- BaLuHO2 [Imma]: ML-r2SCAN meta-GGA (remark: without LO-TO splitting) highest Γ-point phonon frequency 1204 cm⁻¹
- Ni host with F solute at T = 850 K: ML-r2SCAN meta-GGA free energy change per solute atom on segregation from the bulk to grain boundaries -1.41 eV
- sodium potassium erbium sulfide Na3K8Er3S10 [C2/c]: ML-r2SCAN meta-GGA shear modulus of elasticity 17.4 GPa
- F-43m GaSb(110) on I4/mmm Ba2ZnN2(001): ML-r2SCAN+rVV10 with HSE06 band edges valence band offset ΔEv (positive if lower in Ba2ZnN2) -0.18 eV
- 67.5SiO2–20.5La2O3–8.6Ta2O5–3.3B2O3 glass (mol%): ML-r2SCAN+rVV10 (remark: a learned potential made the glass) formation energy -3.23 eV per atom
- Si93Fe7 glass (2.257 g/cm3): ML-r2SCAN+rVV10 (remark: a learned potential made the glass) formation energy 0.24 eV per atom
- barium scandium zirconium oxide BaSc2ZrO6 [C2/m]: ML-HSE06 hybrid DFT estimated E_gap 5.52 eV
- gold silicide Au3Si [P4/mbm]: ML-r2SCAN meta-GGA plasma frequency ωp 4.75 eV
- Bi [I4/mmm], dilute Cu solute: ML-r2SCAN meta-GGA dissolution energy from the elemental solute 1.07 eV
- Mn4Zn2IrRu2 [Pmna]: ML-r2SCAN meta-GGA E_form -0.21 eV per atom
- PdIn intermetallic [C2/m], (In_Pd + Pd_In) defect complex, charge: 0: ML-r2SCAN meta-GGA total energy change on exchanging the positions of two nearby atoms 1.59 eV
- Pd(110)/1L-MoSi2N4: ML-r2SCAN+rVV10 with HSE06 band edges (remark: this method failed a lab check) electron Schottky barrier 0.45 eV